Machine-learning estimates, not calculations

Ga(010)–ScB₂(10−11) interface; estimated r2SCAN+rVV10 (remark: this method has passed no lab check, and failed one on pairs that react); work of separation (WoS): 2.3 J/m²
Pnma MoGe2(100) on Im-3m Nb(110); estimated r2SCAN+rVV10; work of interfacial separation: 3.9 J/m²